Machine-learning estimates, not calculations

Within estimated r²SCAN+rVV10, β-W (110) on cubic SrTl (100) is found to have a work per unit area to separate the interface into two free surfaces of 2.75 J m⁻².
Fm-3m CaTe(100) on R-3m Ca2PI(10-14) was studied in estimated r²SCAN+rVV10, where its work per unit area to separate the interface into two free surfaces equals 0.93 J m⁻².
Within estimated r²SCAN+rVV10, Pt (111) on CaO (001) (rock salt structure) (remark: this method failed a lab check: a work of adhesion's change between two substrates) is found to have a reversible work per unit area to separate the interface into two free surfaces of 1.18 J m⁻².
cubic ScAl₃ (110) on rock-salt KH (100) was studied in estimated r²SCAN+rVV10 (remark: this method failed a lab check: work of separation), where its work per unit area to separate the interface into two free surfaces equals 0.79 J m⁻².
F-43m HoNiSb(110) on I4/mmm KAgO(101) was studied in estimated r²SCAN+rVV10, where its work per unit area to separate the interface into two free surfaces equals 1 J m⁻².
Within estimated r²SCAN+rVV10, Pm-3m YZn(100) on P63/mmc Re(10-11) is found to have a work per unit area to separate the interface into two free surfaces of 3.96 J m⁻².
Within estimated r²SCAN+rVV10, cubic Nb₃Pt (100) on orthorhombic Nb₃B₄ (001) is found to have a work per unit area to separate the interface into two free surfaces of 4.58 J m⁻².
Within estimated r²SCAN+rVV10, orthorhombic Pt₃Ge₂ (001) on monoclinic HfO₂ (111) (remark: this method failed a lab check: work of separation) is found to have a work per unit area to separate the interface into two free surfaces of 0.81 J m⁻².
orthorhombic YGe₃ (001) on rhombohedral KHoS₂ (0001) was studied in estimated r²SCAN+rVV10 (remark: this method failed a lab check: work of separation), where its work per unit area to separate the interface into two free surfaces equals 0.29 J m⁻².
antiperovskite Ti₃AlN (100) on rhombohedral La₄Ti₃O₁₂ (0001) was studied in estimated r²SCAN+rVV10 (remark: this method failed a lab check: work of separation), where its work per unit area to separate the interface into two free surfaces equals 1.63 J m⁻².
fcc Ni (110) on orthorhombic P₂O₅ (100) was studied in estimated r²SCAN+rVV10 (remark: this method failed a lab check: work of separation), where its work per unit area to separate the interface into two free surfaces equals 0.57 J m⁻².
Within estimated r²SCAN+rVV10, Cu₃Au (111) on SrMoO₄ (001) (scheelite structure) (remark: this method failed a lab check: a work of adhesion's change between two substrates) is found to have a reversible work per unit area to separate the interface into two free surfaces of 0.59 J m⁻².
Within estimated r²SCAN+rVV10, α-V₃S (110) on tetragonal RbN₃ (001) (remark: this method failed a lab check: work of separation) is found to have a work per unit area to separate the interface into two free surfaces of 0.98 J m⁻².
orthorhombic Rb₂Se₃ (110) on trigonal Nd₂O₂Se (0001) was studied in estimated r²SCAN+rVV10, where its work per unit area to separate the interface into two free surfaces equals 0.62 J m⁻².
Within estimated r²SCAN+rVV10, β-Mo₂N (101) on cubic LaMg (100) is found to have a work per unit area to separate the interface into two free surfaces of 3.33 J m⁻².
cubic LuRh₂ (100) on hexagonal Hf (0001) was studied in estimated r²SCAN+rVV10, where its work per unit area to separate the interface into two free surfaces equals 4.58 J m⁻².
Within estimated r²SCAN+rVV10, Mn5Si3-type Y₅Si₃ (101̄0) on monoclinic NbSe₃ (001) is found to have a work per unit area to separate the interface into two free surfaces of 2.37 J m⁻².
Within estimated r²SCAN+rVV10, α-CdP₂ (100) on tetragonal Si₃Ge (112) [diamond structure (110)] is found to have a work per unit area to separate the interface into two free surfaces of 1.39 J m⁻².
L12 NbRh₃ (100) on hexagonal CaP (101̄0) was studied in estimated r²SCAN+rVV10 (remark: this method failed a lab check: work of separation), where its work per unit area to separate the interface into two free surfaces equals 3.14 J m⁻².
Within estimated r²SCAN+rVV10, hexagonal Ti₂InN (0001) on hexagonal Zr₅Si₃ (0001) is found to have a work per unit area to separate the interface into two free surfaces of 4.26 J m⁻².
rhombohedral SrZrN₂ (101̄4) on Ruddlesden-Popper Ba₂ZrS₄ (001) was studied in estimated r²SCAN+rVV10, where its work per unit area to separate the interface into two free surfaces equals 0.63 J m⁻².
Within estimated r²SCAN+rVV10, Pm-3m NbO(100) on C2/m Ni3Sn4(100) is found to have a work per unit area to separate the interface into two free surfaces of 3.26 J m⁻².
Within estimated r²SCAN+rVV10, cubic AlP (110) on cubic K₂SnCl₆ (110) is found to have a work per unit area to separate the interface into two free surfaces of 0.36 J m⁻².
Within estimated r²SCAN+rVV10, CrB-type TaB (010) on bcc Mo (100) is found to have a work per unit area to separate the interface into two free surfaces of 7.98 J m⁻².